Estimates, from a fitted model

# ML-estimated fundamental gap [eV]; ML-estimated characteristic Debye temperature [K]; ML-estimated T_m [kelvins]
Pb<sub>10</sub>Fe<sub>3</sub>Br<sub>3</sub>O<sub>13</sub> 2.06 179 1120
InAg<sub>1.75</sub>Bi<sub>0.05</sub>Sb<sub>5.7</sub>Se<sub>11</sub> 0.91 173 834
Ba<sub>0.9</sub>Sr<sub>1.1</sub>ZnWO<sub>6</sub> 3.59 361 1865
BiNaOSe 1.09 213 1071
Cs<sub>3</sub>La(AsO<sub>4</sub>)<sub>2</sub> 5.30 251 1447
Rb0.94K0.06Br 6.94 136 925
AgGaSeAs<sub>0.6</sub>S<sub>0.4</sub> 1.52 223 1088
CuIn<sub>2</sub>Se<sub>4</sub> 0.98 197 1152
RbGd<sub>0.25</sub>Sm<sub>0.75</sub>CdS<sub>3</sub> 3.17 215 1429
Lu<sub>2</sub>Se<sub>3</sub> 2.41 216 2003
Mo<sub>0.62</sub>Hf<sub>0.38</sub>S<sub>0.62</sub>O<sub>1.38</sub> 1.58 362 1747
CuZn2GaSe4 1.78 272 1471
Rb<sub>2</sub>MnI<sub>3</sub>Cl 3.73 126 779
CsCa<sub>0.52</sub>W<sub>1.48</sub>O<sub>6</sub> 3.90 262 1325
CsMo6Cl13 (space group P-1) 2.74 159 688
Mn<sub>0.66</sub>Zn<sub>0.34</sub>Ga<sub>2</sub>Se<sub>4</sub> 2.46 236 1263
CaMg<sub>1.84</sub>Zn<sub>0.16</sub>N<sub>2</sub> 3.14 630 1667
Ir<sub>0.05</sub>Ag<sub>1.75</sub>Sb<sub>5.75</sub>InSe<sub>10.95</sub> 0.93 171 836
SrMgZnN2 2.17 465 1498
Li<sub>0.85</sub>Rb<sub>0.15</sub>F 11.77 503 988
Cd<sub>0.71</sub>Hg<sub>0.29</sub>Te 0.74 150 1160
NaC<sub>4</sub>OF<sub>9</sub> 5.60 214 300
Al3(B25C4)2 1.58 1204 2276
Li<sub>2</sub>Sr<sub>3</sub>(P<sub>2</sub>O<sub>7</sub>)<sub>2</sub> 7.41 455 1458